Estimated by a model fitted to DFT

compound & theory & remark & work of separation [J/m²] \\
\hline
P-6m2 MoC(10-10)/Pm-3m LaMg(111) & surrogate r2SCAN+rVV10 & - & 3.18 \\
P63/mmc Er(10-10) on Pm-3m VTc(111) & surrogate r2SCAN+rVV10 & - & 3.84 \\
Fm-3m LiH(100)/Pm-3m BaSnO3(110) & surrogate r2SCAN+rVV10 & - & 0.93 \\
P63/mmc Tc(10-10)/Fdd2 PtF4(110) & surrogate r2SCAN+rVV10 & this method failed a lab check: work of separation & 3.73 \\
Pm-3m ScPd3(111) on Fdd2 PdF4(100) & surrogate r2SCAN+rVV10 & this method failed a lab check: work of separation & 4.17 \\
P-3m1 Ni2In3(10-10)/P-31c Ti3O(0001) & surrogate r2SCAN+rVV10 & - & 3.84 \\
Imm2 Cu2SnTe3(010)/Fdd2 Au2O3(010) & surrogate r2SCAN+rVV10 & this method failed a lab check: work of separation & 1.34 \\
Fm-3m CoSi2(111)/Fm-3m Pb(111) & surrogate r2SCAN+rVV10 & - & 1.82 \\
Fm-3m YP(100)/F-43m ScPtSb(100) & surrogate r2SCAN+rVV10 & this method failed a lab check: work of separation & 1.33 \\
F-43m ZnSe(110)/R-3m RbDyS2(0001) & surrogate r2SCAN+rVV10 & - & 0.18 \\
Ca(001) coating on baddeleyite-type HfO2(111) & surrogate r2SCAN+rVV10 & this method failed a lab check: a work of adhesion's change between two substrates & 1.17 \\
I4/m Nb21S8(100)/P4/nmm HfSiS(001) & surrogate r2SCAN+rVV10 & - & 1.93 \\